Crystal & Functional & Remark & Conduction band offset (barrier for electrons) [eV] \\
\hline
amorphous Nb0.8La0.2O2.3 on GaN & ML-r2SCAN with hybrid band edges & a learned potential made the glass; this method failed a lab check & 1.0 \\
a-Al$_{0.8}$La$_{0.2}$O$_{0.91}$N$_{0.39}$ deposited on Ge & ML-r2SCAN with hybrid band edges & a learned potential made the glass; this method failed a lab check & 2.3 \\
a-Ti$_{0.6}$Ca$_{0.4}$O$_{1.6}$ deposited on GaN & ML-r2SCAN with hybrid band edges & a learned potential made the glass; this method failed a lab check & 1.2 \\
amorphous Ti0.7Sn0.3O1.71N0.19 on 4H-SiC & ML-r2SCAN with hybrid band edges & a learned potential made the glass; this method failed a lab check & -0.5 \\
amorphous Ga0.9Be0.1O1.05N0.26 on Si & ML-r2SCAN with hybrid band edges & a learned potential made the glass; this method failed a lab check & -0.5 \\
a-Al$_{0.8}$Ta$_{0.2}$O$_{1.03}$N$_{0.44}$ deposited on Si & ML-r2SCAN with hybrid band edges & a learned potential made the glass; this method failed a lab check & 0.9 \\
a-Sn$_{0.8}$Al$_{0.2}$O$_{1.9}$ deposited on GaN & ML-r2SCAN with hybrid band edges & a learned potential made the glass; this method failed a lab check & -0.8 \\
amorphous In0.5Sm0.5O1.29N0.14 on GaN & ML-r2SCAN with hybrid band edges & a learned potential made the glass; this method failed a lab check; 4f levels left out & -0.5 \\
a-Hf$_{0.6}$Si$_{0.4}$O$_{1.22}$N$_{0.52}$ deposited on 4H-SiC & ML-r2SCAN with hybrid band edges & a learned potential made the glass; this method failed a lab check & 1.0 \\
amorphous Zr0.9Ti0.1O2 on GaP & ML-r2SCAN with hybrid band edges & a learned potential made the glass; this method failed a lab check & 0.8 \\
amorphous Dy0.6Ta0.4O1.8 on GaN & ML-r2SCAN with hybrid band edges & a learned potential made the glass; this method failed a lab check; 4f levels left out & 1.6 \\
a-Nb$_2$Si$_2$O$_9$ deposited on Si & ML-r2SCAN with hybrid band edges & a learned potential made the glass; this method failed a lab check & 0.7 \\